Values estimated by a neural network for possibly hypothetical materials:

compound  space group  functional  remark  result
MgCuO2  I-42d  ML-DFT (r2SCAN)  -  ε<sub>∞</sub> 4.66
glassy SiLaAlO<sub>x</sub> (Si:La:Al = 63:31:6)  -  an ML model of a learned potential  -  density (d) 3.64 g cm⁻³
HfSiS/monolayer Bi<sub>2</sub>Te<sub>3</sub> contact  -  ML-r2SCAN+rVV10 with HSE06 band edges  this method failed a lab check  barrier height Φ<sub>Bn</sub> -0.31 eV
CaTi0.5Ge0.5O3/Sr0.5Pb0.5ZrO3 on CaHf0.25Sn0.75O3(001)  -  an ML model of a dielectric-dependent hybrid + spin-orbit coupling  this method failed a lab check  valence-band edge of CaTi<sub>0.5</sub>Ge<sub>0.5</sub>O<sub>3</sub> above that of Sr<sub>0.5</sub>Pb<sub>0.5</sub>ZrO<sub>3</sub> -1.19 eV
glassy Ge–P–Te (10 at.% Ge, 38 at.% P and 52 at.% Te)  -  ML-r2SCAN with HSE06's shift  a learned potential made the glass; this method failed a lab check  estimated Tauc-plot optical bandgap 0.58 eV
LaMgTi<sub>3</sub>N<sub>6</sub>  Cmmm, No. 65  ML-r2SCAN, quasi-harmonic to first order  -  r2SCAN-calculated average linear thermal expansivity at T = 300 K 10.0 ppm/K
V<sub>3</sub>Bi gate on a-ZrO<sub>2</sub>  -  ML-DFT (r2SCAN)  a learned potential made the glass; this method failed a lab check  metal gate effective work function 4.11 eV
stack of two GaOI monolayers  -  ML-r2SCAN+rVV10  this method failed a lab check  W<sub>sep</sub> 0.232 J m⁻²